(10-10)-oriented Mg<sub>2</sub>TiO<sub>3</sub> surface (P6<sub>3</sub>/mmc), from the bulk band edges; ML-r²SCAN; VBM depth below vacuum: 2.9 eV
(101)-oriented Ag<sub>2</sub>Ti<sub>2</sub>P<sub>2</sub>S<sub>11</sub> surface (Pnma); ML-r²SCAN+rVV10; surface formation energy: 0.3 J/m^2
indium phosphide (001) with a titanium disilicide overlayer; ML-r²SCAN; interface energy E<sub>int</sub>: 0.8 J/m^2
In<sub>0.25</sub>Ga<sub>0.75</sub>P<sub>0.9375</sub>Sb<sub>0.0625</sub>/GaAs<sub>0.9375</sub>Sb<sub>0.0625</sub> heterojunction, (110) orientation, at the in-plane lattice constant of GaAs; ML-HSE06 + spin-orbit coupling (remark: this method failed a lab check); CBM of GaAs<sub>0.9375</sub>Sb<sub>0.0625</sub> relative to In<sub>0.25</sub>Ga<sub>0.75</sub>P<sub>0.9375</sub>Sb<sub>0.0625</sub>: -0.2 eV
Sr2Pd (P63mc); ML-r²SCAN+rVV10; formation energy per atom: -0.4 eV atom⁻¹
DyLuO<sub>2</sub>S (P3m1); ML-r²SCAN; bulk modulus B<sub>0</sub>: 136 GPa
TaIr on InAs(110); ML-r²SCAN; interface energy E<sub>int</sub>: 1.2 J/m^2
In<sub>0.125</sub>Ga<sub>0.875</sub>As<sub>0.5</sub>P<sub>0.5</sub>/In<sub>0.125</sub>Al<sub>0.6875</sub>Ga<sub>0.1875</sub>As heterojunction, (110) orientation, at the in-plane lattice constant of GaAs; ML-HSE06 + spin-orbit coupling (remark: this method failed a lab check); CBM of In<sub>0.125</sub>Al<sub>0.6875</sub>Ga<sub>0.1875</sub>As relative to In<sub>0.125</sub>Ga<sub>0.875</sub>As<sub>0.5</sub>P<sub>0.5</sub>: 0.1 eV
Ni2GaGe2 (P-3m1); ML-r²SCAN; bulk modulus B<sub>0</sub>: 135 GPa
Li<sub>2</sub>BaTa<sub>2</sub>O<sub>7</sub> (I4/mmm), H at an interstitial site (H<sub>i</sub>); ML-HSE (remark: further charges may be stable); (0/+) level relative to the valence band maximum: 3.7 eV
AgMg<sub>2</sub>GaS<sub>4</sub> (I-42m), As-for-S substitution (As<sub>S</sub>); ML-r²SCAN with HSE06 band edges (remark: further charges may be stable); (-/0) level relative to the valence band maximum: 1.7 eV
a-Al<sub>0.57</sub>Si<sub>0.33</sub>Ti<sub>0.1</sub>O<sub>x</sub>N<sub>y</sub> (N/(N+O) = 0.15); ML-r²SCAN (remark: a learned potential made the glass); formation energy: -2.7 eV atom⁻¹
lead iodide monolayer/1T-TaSe<sub>2</sub> interface; ML-r²SCAN+rVV10 with HSE06 band edges (remark: this method failed a lab check); E<sub>c</sub> − E<sub>F</sub> at the interface: 0.7 eV
Li7I6Br (R3); ML-r²SCAN; hole eff. mass: 2.4 mₑ
Ru<sub>4</sub>Si<sub>3</sub>(001) on an aluminum antimonide (100) substrate; ML-r²SCAN+rVV10 with HSE06 band edges (remark: this method failed a lab check); E<sub>c</sub> − E<sub>F</sub> at the interface: 1.1 eV
film of zirconium silicon selenide (001) on Nb<sub>4</sub>AlC<sub>3</sub>(0001); ML-r²SCAN+rVV10 (remark: this method failed a lab check); work of separation per unit area: 2.2 J/m^2
amorphous La0.9Al0.1O1.09N0.27 on 4H-SiC; ML-r²SCAN with hybrid band edges (remark: a learned potential made the glass; this method failed a lab check); CBM of La<sub>0.9</sub>Al<sub>0.1</sub>O<sub>1.09</sub>N<sub>0.27</sub> relative to 4H-SiC: -0.1 eV
C<sub>14</sub>H<sub>14</sub>BrNO (P-1), Ru-for-O substitution (Ru<sub>O</sub>); ML-r²SCAN with HSE06 band edges (remark: further charges may be stable); (-/0) level relative to the valence band maximum: 2.9 eV
TiNi2Ga on β-Ga2O3(100); ML-r²SCAN with HSE06 band edges (remark: this method failed a lab check); E<sub>c</sub> − E<sub>F</sub> at the interface: 0.1 eV
bilayer Hg3AsSe4I; ML-r²SCAN+rVV10 (remark: this method failed a lab check); separation energy per unit area: 0.31 J/m^2
a-Ge<sub>39</sub>S<sub>26</sub>Pb<sub>19</sub>Sb<sub>16</sub>; ML-r²SCAN with HSE06's shift (remark: a learned potential made the glass; this method failed a lab check); predicted E<sub>Tauc</sub>: 0.4 eV
Rb<sub>2</sub>KCaCl<sub>5</sub> (Cmc2<sub>1</sub>); ML-HSE; predicted band gap: 6.3 eV
Ru6O (C2/m), (001) surface; ML-r²SCAN; surface formation energy: 1.2 J/m^2
Rh5Si4 (P21/m), (10-1) surface; ML-r²SCAN; surface formation energy: 1.9 J/m^2